PtSiSb (space group Pbca, No. 61) was studied in ML-r2SCAN meta-GGA, where its conduction-band effective mass equals 0.4 m_e. SrNbO₃ (space group P1̄, No. 2) was studied in ML-r2SCAN+U, where its conduction-band effective mass equals 1.5 m_e. the Pt₃Sn/diamond (111) interface was studied in ML-r2SCAN with HSE06 band edges (remark: this method failed a lab check), where its Ec − EF at the interface equals 4.2 eV. KBaHf₆N₉ (space group P312, No. 149) was studied in ML-r2SCAN meta-GGA, where its predicted band gap equals 1.7 eV. Ac₂Al₃Ga₃B₈O₂₄ (space group R3m, No. 160) was studied in ML-r2SCAN meta-GGA, where its static dielectric constant ε0 equals 10. Within ML-r2SCAN+rVV10, a Fm3̄m SrTe (100)/Fm3̄m NaH (100) junction (remark: this method failed a lab check) is found to have a work of separation per unit area of 0.3 J/m2. dicesium telluride (space group Fm3̄m, No. 225) was studied in ML-r2SCAN meta-GGA, where its bulk modulus K equals 11 GPa. Within ML-r2SCAN with hybrid band edges, the interface between a-Si₀.₇Lu₀.₃O₁.₈₅ and SiGe (remark: a learned potential made the glass; this method failed a lab check) is found to have a CBO (insulator minus the semiconductor) of 3.0 eV.